Neural-network predictions (not calculations)

a-Si–P–N (17 at.% Si, 45 at.% P and 38 at.% N, 2.225 g/cm3) by ML-r²SCAN+rVV10 (remark: a learned potential made the glass) -> Young's modulus 104 GPa